RuZn5 in Immm; ML-r2SCAN; modulus of rigidity 55 GPa
NiSi2(111)/single-layer α-In2Se3 (octahedral In down) contact; ML-r2SCAN+rVV10; energy per unit area to separate the interface into unrelaxed slabs 0.8 J m-2